According to ML-r²SCAN+rVV10, a-In7C68H25 (at.%, density 1.787 g/cm³) (remark: a learned potential made the glass) has a formation energy of 0.29 eV/atom.

According to ML-r²SCAN with hybrid band edges, amorphous Tm0.9Nb0.1O1.6 on monolayer MoTe2 (remark: a learned potential made the glass; this method failed a lab check; 4f levels left out) has an electron barrier of 2.44 eV.

According to ML-DFT-r2SCAN, a (011)-oriented surface of AlCa4Cu3 [Pmm2] has a work function of 2.71 eV.

According to ML-r²SCAN+rVV10, a-(TiO2)0.3(GeO2)0.24(SiO2)0.24(ZrO2)0.22 (remark: a learned potential made the glass) has a density of 3.79 g/cm³.

According to ML-r²SCAN+U, a (01-12)-oriented surface of Mo2Ni3O9V [P-3m1] (from the bulk band edges) has an ionization potential of 5.12 eV.

At the ML-r²SCAN+rVV10 with HSE06 band edges level, the HfSiS–1L MoTe2 interface (remark: this method failed a lab check) shows an electron barrier of 1.00 eV.

According to ML-r²SCAN+rVV10 with HSE06 band edges, tetragonal PbTiO3 (100) on a tetragonal Ca4Sb2O (001) substrate has a valence offset (film less substrate) of -2.74 eV.

According to ML-r²SCAN+rVV10 with HSE06 band edges, the Ta2Se–1L ZrS2 interface (remark: this method failed a lab check) has an electron barrier of 0.26 eV.